formula; symmetry; system; theory; remark; result
NdThNi4; P6/mmm; -; ML-r²SCAN; -; bulk resistivity at room temperature 32 μΩ·cm
VSi2/GaN(10-10) Schottky junction; -; -; ML-r²SCAN; -; interface energy per unit area 2.0 J m-2
melt-quenched amorphous Hf23.5Al10.7La5.6O37.9N22.3; -; -; ML-r2SCAN with HSE06's shift; "a learned potential made the glass; this method failed a lab check"; predicted Tauc optical gap 3.7 eV
amorphous Al69Ca12Zr10Si9 oxynitride with 25% N; -; -; ML-r²SCAN; a learned potential made the glass; static dielectric constant 11
phosphorus (P); Cmce, orthorhombic; Ga in dilute solid solution; ML-r2SCAN+rVV10; -; heat of solution ΔH_sol from the pure element 0.5 eV
junction between GaSb and In0.0625Al0.4375Ga0.5As0.375Sb0.625 on CdSe(110); -; -; ML-HSE06 + SOC; this method failed a lab check; E_c(In0.0625Al0.4375Ga0.5As0.375Sb0.625) - E_c(GaSb) -0.1 eV
Al2Ca; Imma, orthorhombic; -; ML-r²SCAN; -; G 44 GPa
Pb/GaSb(001) Schottky junction; -; -; ML-r²SCAN; -; interface energy per unit area 0.4 J m-2
La12GeO20; I23; (100) surface, from the bulk band edges; ML-HSE; -; ionization energy 5.0 eV
junction between InxAl1−xP (x = 0.625) and In0.5625Al0.375Ga0.0625P on In0.175Ga0.825As(001); -; -; ML-HSE06 + SOC; this method failed a lab check; E_v(In0.625Al0.375P) - E_v(In0.5625Al0.375Ga0.0625P) 0.0 eV
Ca2Ge(100)/Cu3NbSe4(110) heterointerface; -; -; ML-r2SCAN+rVV10 with HSE06 band edges; -; E_v(Ca2Ge) - E_v(Cu3NbSe4) 1.7 eV
amorphous Ge77Nb23 oxide; -; -; ML-r2SCAN+rVV10; a learned potential made the glass; modulus of elasticity in tension 47 GPa